Approximate values: calculated results with some random noise added.

For the In_Zn-N_Se complex in zinc selenide, the E(d = 4.7 Å) − E(nearest pair) for q = 0 (lowest found) expected from approximate r2SCAN is about 0.4 eV.
Estimated E(d = 3.53 Å) − E(nearest pair) for q = -4 (lowest found) for C on O's site next to C on O's site in HfO2 (Pca21) (remark: a level of C_O–C_O may be missing) (approximate r2SCAN): -0.11 eV.
The approximate r2SCAN result for the E(d = 4.54 Å) − E(nearest pair) for q = +2 (lowest found) of the B_Ga-F_N complex in gallium nitride is about 1.12 eV.
In the approximate r2SCAN description of the Y_Hf-V_O complex in monoclinic hafnium oxide (P2_1/c, no. 14), the E(d = 3.92 Å) − E(nearest pair) for q = +1 (lowest found) is 0.3 eV.
Modelling the Hf_Y-V_O complex in cubic yttrium oxide (Ia-3, no. 206) with approximate r2SCAN, one finds that the E(d = 5.23 Å) − E(nearest pair) for q = +3 (lowest found) is about 0.09 eV.
Q: What is the approximate r2SCAN E(d = 4.2 Å) − E(nearest pair) for q = 0 (lowest found) for the C_O-V_O complex in monoclinic zirconia (P2_1/c, no. 14)? A: 0.70 eV.
The predicted E(d = 4.35 Å) − E(nearest pair) for q = 0 (lowest found) for the Hf_Al-N_O complex in rhombohedral perovskite lanthanum aluminate, using approximate r2SCAN, is 0.43 eV.
Approximate r2SCAN puts the E(d = 3.23 Å) − E(nearest pair) for q = 0 (lowest found) for the Cu_Zn-F_O complex in zinc oxide at about 0.81 eV.
Evaluating the E(d = 5.35 Å) − E(nearest pair) for q = 0 (lowest found) for Ca on Y's site next to Ge on Y's site in cubic Y2O3 (Ia-3) with approximate r2SCAN gives 0.18 eV.
Method: approximate r2SCAN; property: E(d = 3.23 Å) − E(nearest pair) for q = 0 (lowest found); structure: Al on Si's site next to O on N's site in Si2N2O (Cmc21); value: 0.7 eV.
With the approximate r2SCAN functional, the E(d = 5.92 Å) − E(nearest pair) for q = +2 (lowest found) for the Sn_In-Sn_In complex in CuAu-type GaInAs2 (an ordered alloy) (remark: Sn_In–Sn_In(+2) can rearrange into a lower defect) works out to about 0.12 eV.
Using approximate r2SCAN, we find that the E(d = 4.78 Å) − E(nearest pair) for q = 0 (lowest found) for the N_O-Ti_In complex in cubic indium oxide is -0.04 eV.
The E(d = 5.45 Å) − E(nearest pair) for q = +1 (lowest found) for the Bi_Si-Sn_Si complex in silicon, according to approximate r2SCAN, is -0.13 eV.
